# ML estimates for known or invented materials (not calculations)

compound  symmetry  system  method  result
rhombohedral Sc2CBr2  R-3m  evaluated at temperature T = 300 K  ML-r2SCAN+rVV10  phonon frequency at which cumulative κ_lat reaches 90% of the total 186 cm-1
Nb2Se3(10-1) deposited on Mg(10-11), lattice match 3  -  -  ML-r2SCAN+rVV10  ΔΦ (Nb2Se3 relative to Mg) 0.98 eV